Estimated by a model fitted to DFT

Compound  Space group  System  Method  Remark  Result
zinc-blende SiGe  F-43m  nearest-neighbour pair of a single Bi atom replacing Ge and the Co interstitial, an ordered alloy  ML-estimated HSE06  -  binding energy (positive if they attract) (Bi_Ge(+1) + Co_i(0) → Bi_Ge–Co_i(+1)) 0.02 eV
InGaZnO4  P2/m  lithium substituting for zinc paired with a manganese interstitial, an ordered alloy  ML-estimated HSE06  shallow levels aren't counted  transition level above valence band (+1/0) 2.73 eV
wurtzite AlN  P63mc  La_Al-K_i complex  estimated HSE06  -  binding energy with the Fermi level at the valence band's top -0.13 eV
SrTiO3  I4/mcm  interstitial N in the +5 charge state, tetragonal  ML-estimated r2SCAN  -  diffusion barrier 1.63 eV
wurtzite ZnO  P63mc  C_Zn-Na_i complex  ML-predicted HSE06  -  binding energy when E_F lies at the valence band's top -0.37 eV
wurtzite GaN  -  Ba_Ga-C_N pair  surrogate HSE06  -  binding energy (positive if they attract) (Fermi level at mid-gap) -0.14 eV
WSe2  P63/mmc  Sn migration by the interstitial mechanism, bulk 2H, charge 0  ML-predicted r2SCAN  -  migration energy 1.14 eV
monoclinic ZrO2  P21/c  Cu interstitial paired with a H atom at an interstitial site  ML-estimated HSE06  -  binding energy for all-neutral constituents 2.51 eV
β-Ga2O3  -  phosphorus in place of one oxygen atom beside indium at a gallium site  surrogate HSE06  -  binding energy of the +5 complex -0.28 eV
Hf0.5Zr0.5O2 in hafnia's polar orthorhombic form, with Hf and Zr in alternate (001) planes  -  B_Zr-N_O pair  ML-estimated HSE06  -  equilibrium binding energy at the conduction band's bottom -0.33 eV
m-HfO2  -  extra, interstitial Cu atom beside W substituting for Hf  surrogate HSE06  -  neutral binding energy 0.96 eV
BN  -  Nb interstitial in the +2 charge state, zinc-blende  ML-predicted HSE06  -  migration barrier 1.97 eV
bixbyite Y2O3  -  one Zn atom in place of a host Y atom immediately neighbouring Ca substituting for Y  surrogate HSE06  -  binding energy of the pair in charge state +1 0.86 eV
zinc-blende GaAs  -  substitutional Te on the As site in the first coordination shell of Mn on the Ga sublattice  estimated HSE06  -  stabilization energy of the pair in Mn_Ga(-1) + Te_As(+1) → Mn_Ga–Te_As(0) 0.59 eV
Si  Fd-3m  cobalt migration by the vacancy mechanism, diamond-cubic, on Si's site, paired with a vacancy of Si, charge +2  ML-HSE06  -  migration barrier 1.43 eV
α-quartz SiO2  -  Se replacing an O atom paired with the O vacancy  ML-HSE06  shallow levels aren't counted  ε(0/-1) above the valence band maximum 7.38 eV
diamond-cubic Ge  Fd-3m  complex of gallium replacing a germanium atom and magnesium in place of one germanium atom  surrogate HSE06  -  pair binding energy (Ga_Ge(-1) + Mg_Ge(-2) → Ga_Ge–Mg_Ge(-3)) -0.91 eV
corundum (Al2O3)  -  La substituting for Al and Li occupying one Al site on neighbouring sites  surrogate HSE06  -  fixed-charge binding energy for La_Al(0) + Li_Al(-1) → La_Al–Li_Al(-1) 0.94 eV
Sc2O3  Ia-3  diffusing Ta interstitials carrying total charge +1, bixbyite  surrogate r2SCAN  -  migration barrier 2.11 eV
zinc-blende GaP  -  La_Ga substitution next to silicon replacing a phosphorus atom  estimated HSE06  -  fixed-charge binding energy for La_Ga(0) + Si_P(-1) → La_Ga–Si_P(-1) -0.16 eV
4H-SiC  -  1NN complex of an interstitial Ni atom with B at a site normally held by C  ML-HSE06  -  binding energy associated with B_C(-1) + Ni_i(+1) → B_C–Ni_i(0) 1.26 eV
InP  -  interstitial Sr with charge +2, zinc-blende  ML-r2SCAN  -  long-range migration barrier 1.36 eV
ZnTe  F-43m  vacancy-mediated F_Te (V_Te partner), q = +1, zinc-blende  ML-predicted r2SCAN  -  long-range migration barrier 1.92 eV
zinc-blende ZnSe  F-43m  complex of an interstitial H atom and Mo at a site normally held by Zn at nearest-neighbour separation  ML-predicted HSE06  -  energy gain upon Mo_Zn(0) + H_i(-1) → Mo_Zn–H_i(-1) 0.58 eV
diamond (C)  -  vacancy of C next to interstitial Cl  ML-estimated HSE06  shallow levels aren't counted  position of the 0/-1 level above the VBM 2.89 eV
zinc-blende ZnS  -  substitutional F on the S site with In at a site normally held by Zn as its nearest neighbour  ML-predicted HSE06  shallow levels aren't counted  transition level above valence band (+2/0) 1.86 eV
B1 MgO  -  single Be atom replacing Mg and the Mg monovacancy on neighbouring sites  estimated HSE06  -  equilibrium binding energy at the valence band's top 0.65 eV
hexagonal GeO2  -  Na_i interstitial beside interstitial beryllium  ML-predicted HSE06  -  binding energy with pair and constituents neutral 1.63 eV
In0.5Ga0.5As, with In and Ga in alternate (001) planes (the real alloy is mostly random)  -  Te on As's site next to interstitial H  estimated HSE06  -  complex binding energy, Te_As(+1) + H_i(+1) → Te_As–H_i(+2) -0.37 eV
ZrSiO4  I41/amd  Sn atom at an interstitial site in charge state 0, zircon-type  ML-estimated HSE06  -  migration barrier 0.37 eV
rutile TiO2  -  N_O substitutional defect next to a single Mn atom replacing Ti  estimated HSE06  shallow levels aren't counted  thermodynamic charge transition level (+5/+4) from the valence band 1.32 eV
β-Si3N4  -  Sn on Si's site next to Te on N's site  ML-HSE06  shallow levels aren't counted  -1/-2 transition level relative to the CBM (downward) 0.13 eV